crystal & functional & remark & static relative permittivity \\
\hline
amorphous Hf38Sr34Zr28 oxynitride with 46% N & ML-r2SCAN & a learned potential made the glass & 19.1 \\
glassy Bi-Zr-O (cation ratio Bi:Zr = 61:39) & ML-r2SCAN & a learned potential made the glass & 25.4 \\
glassy Ta-Zr-Hf-O (cation ratio Ta:Zr:Hf = 54:34:12) & ML-r2SCAN & a learned potential made the glass & 20.2 \\
glassy P-Sc-K-O (cation ratio P:Sc:K = 37:37:26) & ML-r2SCAN & a learned potential made the glass & 9.0 \\
glassy Si-Zr-Mg-O (cation ratio Si:Zr:Mg = 71:19:10) & ML-r2SCAN & a learned potential made the glass & 6.32 \\
amorphous Ni73La27 oxide & ML-r2SCAN & a learned potential made the glass & 17.1 \\
amorphous Mg56Mo44 oxynitride with 25% N & ML-r2SCAN & a learned potential made the glass & 15.0 \\
glassy Zr-Y-Ba-O (cation ratio Zr:Y:Ba = 45:34:21) & ML-r2SCAN & a learned potential made the glass & 19.0 \\
glassy Hf$_{28.9}$Mg$_{10.1}$Al$_{2.9}$O$_{29.6}$N$_{28.5}$ & ML-r2SCAN & a learned potential made the glass & 20.9 \\
amorphous Si77Ge18Zn5 oxide & ML-r2SCAN & a learned potential made the glass & 4.34 \\
glassy Si-Na-La-Mg-O (cation ratio Si:Na:La:Mg = 31:27:26:16) & ML-r2SCAN & a learned potential made the glass & 11.7 \\
glassy Hf-B-O (cation ratio Hf:B = 69:31) & ML-r2SCAN & a learned potential made the glass & 14.3 \\
glassy Y-Si-Ti-Hf-O (cation ratio Y:Si:Ti:Hf = 65:21:10:4) & ML-r2SCAN & a learned potential made the glass & 16.1 \\
glassy Si-P-Ta-O (cation ratio Si:P:Ta = 64:26:10) & ML-r2SCAN & a learned potential made the glass & 4.87 \\
amorphous C74B16N7Si3 at 2.937 g/cm³ & ML-r2SCAN & a learned potential made the glass & 12.8 \\
glassy Nb-Te-Bi-O (cation ratio Nb:Te:Bi = 53:26:21) & ML-r2SCAN & a learned potential made the glass & 26.2 \\